According to ML-DFT-HSE06, Si2Te (space group Cmcm) has an estimated VBM–CBM gap of 0.0 eV.
At the ML-DFT-HSE06 level, monoclinic BaAl5H3C2N6 (space group P21) shows an estimated VBM–CBM gap of 4.3 eV.